Neural-network predictions for real and hypothetical materials (not calculations).

Formula  Symmetry  Method  Result
Ba5Ni2  C2/c, No. 15  ML-r2SCAN  bulk modulus 12 GPa
Au2In2Bi  P21/m, No. 11  ML-r2SCAN  reflectivity at the dip 71 %
KPd2In3  P6/mmm, No. 191  ML-r2SCAN+rVV10  reflectivity (550 nm) 61 %
Mg4Ir7Si6  Im-3m, No. 229  ML-r2SCAN  Poisson ratio 0.29
Ca3La3Mg9In11Ag12  Cm, No. 8  ML-r2SCAN  unscreened free-carrier plasma energy ħω_p 3.5 eV
Ba2RhAlS5  Cmc21, No. 36  ML-r2SCAN+SOC  r2SCAN+SOC band gap 1.2 eV
Zn3Cr4Co6SiS20  Fd-3m, No. 227  ML-r2SCAN+rVV10  modulus of elasticity 139 GPa
TaON  Fdd2, No. 43  ML-r2SCAN+SOC  VB spin splitting 2.7 meV